ML estimates for possibly hypothetical materials (not first-principles results):

When amorphous Ga₈Ge₉Sb₃₆S₄₇ is calculated with ML-r²SCAN+D3 (remark: a learned potential made the glass), the formation energy is -0.23 eV per atom.
We ran ML-r²SCAN+D3 on amorphous Ge₁₇Si₂₀Se₆₃ (remark: a learned potential made the glass) and found that its formation energy is -0.29 eV per atom.
We ran ML-r²SCAN+D3 on amorphous As₄₁Sb₂₄Se₃₅ (remark: a learned potential made the glass) and found that its formation energy is 0.00 eV per atom.
When amorphous Ge17Se54S29 is calculated with ML-r²SCAN+D3 (remark: a learned potential made the glass), the formation energy is -0.07 eV per atom.